Predictions of a model fitted to DFT for real and hypothetical materials

- monoclinic K2LaP2S7 [P21/c, #14]: ML-r²SCAN+rVV10 estimated band gap E_g 2.8 eV
- Be11CN6 [R3]: ML-r²SCANh estimated band gap E_g 3.9 eV
- Mg4V2GaTc2Rh3 [P-6m2]: ML-r2SCAN estimated band gap E_g 0.0 eV
- rhombohedral Ag2Hg3P10 [R3m, #160]: ML-r²SCAN+rVV10 estimated band gap E_g 0.7 eV
- Mg3Zn6Ni4Pd2Pt5 [P-3m1]: ML-r2SCAN estimated band gap E_g 0.0 eV
- tetragonal VFe2P [I4/mmm, #139]: ML-r2SCAN estimated band gap E_g 0.0 eV
- monoclinic Rb4Ti2NbBiO10 [C2, #5]: ML-r2SCAN estimated band gap E_g 3.5 eV
- tetragonal SrAl3Ge [I4mm, #107]: ML-r2SCAN estimated band gap E_g 0.0 eV